{"formula": "CuGe2Se4", "sg": "P-42m, #111", "xc": "ML-r²SCAN+rVV10, quasi-harmonic to first order", "direction-averaged linear expansion coefficient αL(300 K) computed with the r2SCAN functional [×10⁻⁶ K⁻¹]": 13.2}